Task: estimate the ML-r²SCAN result for a (31-1) slab of Ta5Pt7 intermetallic (space group C2/m).
Answer: DFT-r2SCAN adsorption energy of atomic hydrogen -0.80 eV

Task: estimate the ML-r2SCAN+rVV10 result for non-crystalline Sn0.45Te0.29Se0.26 (remark: a learned potential made the glass).
Answer: energy of formation from the elements -0.18 eV atom⁻¹

Task: estimate the ML-r²SCAN result for Ba3Ti2Nb2ZnSiO15 (space group P21/c).
Answer: κ_L (avg., isotopically pure, 300 K, r2SCAN-BTE) 1.92 W m-1 K-1

Task: estimate the ML-HSE06 on a learned potential's paths result for F migration by the vacancy mechanism in Zn5Sb3F (space group I4/mcm) (charge: -1, path: the easiest).
Answer: E_m 1.39 eV

Q: What does ML-r²SCAN give for Tm3Cu2Ni7Ge2Pd (space group Imma)?
A: The ΔH_f is -0.51 eV atom⁻¹.

Q: What does ML-r2SCAN+rVV10 give for Sr6Mg4Zn3Si16O45 (space group P-421m)?
A: The shear modulus G is 43.8 GPa.

Task: estimate the ML-r²SCAN result for KAgHfTe2S (space group Pnma).
Answer: ΔH_f -1.08 eV atom⁻¹

Q: What does ML-r²SCAN give for KLa2NbO6 (space group P21/c)?
A: The m_h* is 6.7 m0.